Surrogate-model predictions

- tetragonal WB(001) with a hexagonal Re(0001) overlayer: ML-r2SCAN+rVV10 work of separation per unit area 5.44 J/m2
- P21/m ZrTe3(001) on F-43m AlAs(110): ML-r2SCAN+rVV10 (remark: this method failed a lab check: work of separation) work of separation per unit area 0.42 J/m2